{"compound": "non-crystalline ITO (Sn:In = 58:42)", "method": "ML-r2SCAN", "remark": "a learned potential made the glass", "low-frequency dielectric constant": 15}
{"compound": "amorphous Zn82Ga18 oxide", "method": "ML-r2SCAN", "remark": "a learned potential made the glass", "low-frequency dielectric constant": 12}
{"compound": "non-crystalline hafnium lanthanum titanium oxide (Hf₀.₆₅La₀.₁₈Ti₀.₁₇O₁.₉₁)", "method": "ML-r2SCAN", "remark": "a learned potential made the glass", "low-frequency dielectric constant": 21}
{"compound": "non-crystalline Se-Sn-La-Si (26 at.% Sn, 21 at.% La and 19 at.% Si, balance Se)", "method": "ML-r2SCAN", "remark": "a learned potential made the glass", "low-frequency dielectric constant": 25}